Surrogate-model predictions

alpha-quartz SiO2 (P3221), nearest-neighbor pair of a V_Si vacancy and substitutional Sn on the Si sublattice | ML-estimated HSE06 | stabilization energy of the pair in Sn_Si(0) + v_Si(-1) → Sn_Si–v_Si(-1): 2.68 eV
zircon, ZrSiO4, vacancy left by a missing O atom paired with the Be-on-Si substitution at nearest-neighbour distance | ML-predicted HSE06 | binding energy for Be_Si(-2) + v_O(0) → Be_Si–v_O(-2): 0.2 eV
Hf0.5Zr0.5O2 in hafnia's polar orthorhombic form, with Hf and Zr in alternate (001) planes, Al on Zr's site next to B on Hf's site | ML-HSE06 | pair binding energy at total charge +1: 1.24 eV
InGaZnO4 (P2/m), Ta on Zn's site next to a vacancy of Ga, an ordered alloy | ML-estimated HSE06 | binding energy (positive if they attract) (Ta_Zn(+3) + v_Ga(-1) → Ta_Zn–v_Ga(+2)): 1.92 eV